Surrogate-model predictions

Crystal & Symmetry & Case & Method & Remark & Result \\
\hline
monoclinic Ga$_2$O$_3$ & - & N–Y complex (N$_\text{O}$–Y$_\text{Ga}$) & ML-HSE06 & shallow levels aren't counted & (+4/+2) defect level above the top of the valence band 0.78 eV \\
monoclinic HfO$_2$ & - & Si–Te complex (Si$_\text{Hf}$–Te$_\text{O}$) & ML-estimated HSE06 & shallow levels aren't counted & (+6/+4) defect level above the top of the valence band 0.86 eV \\
ordered Hf$_{0.5}$Zr$_{0.5}$O$_2$ & Pc & Ta–Ti complex (Ta$_\text{Zr}$–Ti$_\text{Zr}$), alloy in an ordered configuration & ML-HSE06 & shallow levels aren't counted & (-2/-3) defect level above the top of the valence band 5.36 eV \\
4H-SiC & P63mc & Te on C's site next to interstitial Cl & estimated HSE06 & shallow levels aren't counted & (+1/-1) defect level above the top of the valence band 2.74 eV \\
theta-Al$_2$O$_3$ & - & W–H complex (W$_\text{Al}$–H$_\text{i}$) & ML-predicted HSE06 & shallow levels aren't counted & (-1/-2) defect level above the top of the valence band 6.45 eV \\
zinc-blende GaAs & F-43m & Zn on Ga's site next to interstitial N & estimated HSE06 & shallow levels aren't counted & acceptor ionization energy (0/-1) 0.75 eV \\
monoclinic ZrO2 & P21/c & interstitial O next to interstitial vanadium (V, which isn't a vacancy) & estimated HSE06 & shallow levels aren't counted & (-2/-3) defect level above the top of the valence band 5.14 eV \\
C & Fd$\bar{3}$m & Al–Ti complex (Al$_\text{C}$–Ti$_\text{C}$) & ML-estimated HSE06 & shallow levels aren't counted & (+2/+1) defect level above the top of the valence band 0.23 eV \\
GaN & - & Cl–O complex (Cl$_\text{N}$–O$_\text{i}$) & ML-estimated HSE06 & shallow levels aren't counted & (+2/0) defect level above the top of the valence band 1.41 eV \\
rutile GeO2 & P42/mnm & C on O's site next to Ga on Ge's site & estimated HSE06 & shallow levels aren't counted & (+5/+3) defect level above the top of the valence band 1.12 eV \\
low quartz (SiO$_2$) & - & Be–vacancy complex (Be$_\text{Si}$–V$_\text{O}$) & estimated HSE06 & shallow levels aren't counted & acceptor ionization energy (0/-1) 4.52 eV \\
MgO & - & H–Mn complex (H$_\text{i}$–Mn$_\text{i}$) & surrogate HSE06 & shallow levels aren't counted & (+4/+3) defect level above the top of the valence band 1.31 eV \\
InP & - & P–Ni complex (P$_\text{In}$–Ni$_\text{i}$) & ML-predicted HSE06 & shallow levels aren't counted & (+2/+1) defect level above the top of the valence band 0.8 eV \\